Machine-learning estimates, not calculations

One La atom in place of a host Si atom and an interstitial F atom side by side in 3C-SiC (F-43m) was studied in ML-estimated HSE06 (remark: shallow levels aren't counted), where its (0/-1) level measured from the valence band maximum equals 1.22 eV.

Ta on the Hf sublattice paired with the C_i defect at nearest-neighbour distance in monoclinic HfO2 (P21/c) was studied in estimated HSE06 (remark: shallow levels aren't counted), where its +5/+3 ionization level above the VBM equals 2.53 eV.